Estimates for ideal, clean interfaces

We ran estimated r2SCAN+rVV10 on CaMg2Bi2(0001) on BeO(10-10) and found that its ideal work of separation (W_sep) is 0.7 J m-2.

We ran estimated r2SCAN+rVV10 on Cu(100) on ZnAl2Se4(100) (remark: this method failed a lab check: work of separation) and found that its ideal work of separation (W_sep) is 0.8 J m-2.

When CuZn(110) on Nb2O5(111) (B-type pentoxide structure) is calculated with estimated r2SCAN+rVV10 (remark: this method failed a lab check: a work of adhesion's change between two substrates), the separation work is 0.7 J m-2.

We ran estimated r2SCAN+rVV10 on ZnGeP2(110) on RhF3(0001) and found that its ideal work of separation (W_sep) is 2.3 J m-2.

When Hf(10-10) on NiTiO3(10-11) is calculated with estimated r2SCAN+rVV10 (remark: this method failed a lab check: work of separation), the ideal work of separation (W_sep) is 2.6 J m-2.

We ran estimated r2SCAN+rVV10 on Ru(0001) on Ta2C(0001) (anti-CdI2 structure) (remark: this method has passed no lab check, and failed one on pairs that react) and found that its separation work is 6.1 J m-2.

We ran estimated r2SCAN+rVV10 on SrCaGe(001) on Hf2N2S(0001) and found that its ideal work of separation (W_sep) is 1 J m-2.

When P4/nmm InBi(102) on P63/mmc Ti2AlN(10-10) is calculated with estimated r2SCAN+rVV10, the ideal work of separation (W_sep) is 1.4 J m-2.

We ran estimated r2SCAN+rVV10 on Sc3InN(110) on V2AlC(10-10) and found that its ideal work of separation (W_sep) is 2.3 J m-2.

When Au(110) on WC(10-10) is calculated with estimated r2SCAN+rVV10, the ideal work of separation (W_sep) is 2.5 J m-2.

When W(110) on CoSi(001) (FeSi structure) is calculated with estimated r2SCAN+rVV10 (remark: this method has passed no lab check, and failed one on pairs that react), the separation work is 4.8 J m-2.

We ran estimated r2SCAN+rVV10 on Im-3m Fe(110) on R-3m RbLuO2(10-14) (remark: this method failed a lab check: work of separation) and found that its ideal work of separation (W_sep) is 0.8 J m-2.

We ran estimated r2SCAN+rVV10 on Cu(001) on a ruthenium diboride-structured OsB2(210) substrate (remark: this method has passed no lab check, and failed one on pairs that react) and found that its separation work is 3.2 J m-2.

When RuO2(110) on CsAu(110) is calculated with estimated r2SCAN+rVV10 (remark: this method failed a lab check: work of separation), the ideal work of separation (W_sep) is 0.9 J m-2.

We ran estimated r2SCAN+rVV10 on AlP(110) on CaGeN2(110) and found that its ideal work of separation (W_sep) is 1.5 J m-2.

We ran estimated r2SCAN+rVV10 on MoSi2(001) on CoSi2(111) and found that its ideal work of separation (W_sep) is 3.1 J m-2.

We ran estimated r2SCAN+rVV10 on BP(110) on Ca3WO6(10-1) and found that its ideal work of separation (W_sep) is 1.8 J m-2.

When WC(11-20) on ilmenite-type CaSnO3(10-14) is calculated with estimated r2SCAN+rVV10 (remark: this method failed a lab check: work of separation), the ideal work of separation (W_sep) is 2.2 J m-2.

We ran estimated r2SCAN+rVV10 on Zr5Si3(10-11) on CuAl2(101) and found that its ideal work of separation (W_sep) is 3.6 J m-2.

When HoMg(100) on ScPtSb(110) is calculated with estimated r2SCAN+rVV10 (remark: this method failed a lab check: work of separation), the ideal work of separation (W_sep) is 2.4 J m-2.

When Cmc21 MoP2(010) on P63/mmc Be(0001) is calculated with estimated r2SCAN+rVV10, the ideal work of separation (W_sep) is 1.7 J m-2.

When NbSi2(10-10) on Nb(110) is calculated with estimated r2SCAN+rVV10, the ideal work of separation (W_sep) is 5 J m-2.

We ran estimated r2SCAN+rVV10 on ThN(100) on SrSn(010) and found that its ideal work of separation (W_sep) is 0.8 J m-2.

We ran estimated r2SCAN+rVV10 on Os(0001) on AlInP2(112) [zincblende (110)] (remark: this method failed a lab check: work of separation) and found that its ideal work of separation (W_sep) is 3.1 J m-2.

We ran estimated r2SCAN+rVV10 on Ca(110) on K2PtS2(011) (remark: this method failed a lab check: work of separation) and found that its ideal work of separation (W_sep) is 0.6 J m-2.

When Cmcm FeAl6(100) on Im-3m Cs(110) is calculated with estimated r2SCAN+rVV10, the ideal work of separation (W_sep) is 0.8 J m-2.

When Ni3Ge(111) on Pt2B(10-10) is calculated with estimated r2SCAN+rVV10, the ideal work of separation (W_sep) is 3.6 J m-2.

We ran estimated r2SCAN+rVV10 on ScVO4(101) on Bi2Al4O9(100) and found that its ideal work of separation (W_sep) is 0.7 J m-2.

We ran estimated r2SCAN+rVV10 on Pd(110) on ThO2(110) (remark: this method failed a lab check: work of separation) and found that its ideal work of separation (W_sep) is 1.9 J m-2.

When Au(111) on PtSn(10-11) is calculated with estimated r2SCAN+rVV10, the ideal work of separation (W_sep) is 2.2 J m-2.

When Cu6Sn5(110) on GaP(110) is calculated with estimated r2SCAN+rVV10 (remark: this method failed a lab check: work of separation), the ideal work of separation (W_sep) is 1.2 J m-2.

We ran estimated r2SCAN+rVV10 on ZrC(100) on MgSb2O6(100) (remark: this method failed a lab check: work of separation) and found that its ideal work of separation (W_sep) is 1.9 J m-2.